Estimates, from a fitted model

ML-estimated band gap [eV]
Fe2Ge0.15Si0.85Se4: 0.8
Ag2BaCuS4: 1.4
Na2PtC6N6: 5.9
K0.48Na0.52Ag2PS4: 2.9
Cu2Sn0.74Si0.26S3: 1.3
LiSr2BeTe8B3: 1.6
Cd0.99Hg0.01Te: 1.4
Fe1.95Ag0.05O3: 2.2
Ca1.96Ba0.04NiTeO6: 3.7
Ca3Ti6H10O20: 3.6
Rb2TiTeO6: 3.1
CsMnI2.85Br0.15: 3.4
Al0.03Cd0.97Sb0.1Te0.9: 1.3
Yb0.2Nd1.8K0.3O2.92: 4.1
Ba0.8Sn0.2O: 3.1
Sb2S0.73Te2.27: 0.43
Sr2VI5O17: 3.0
KTbHgTe3: 1.6
Cd0.99Zn0.01SiAs2: 1.5
Li2FeSnO4: 2.2
K3Yb3GeF16: 5.1
Sb1.2As0.8Te3: 0.40
B2ClO4Tm: 6.4
HfS0.6Se1.4: 1.3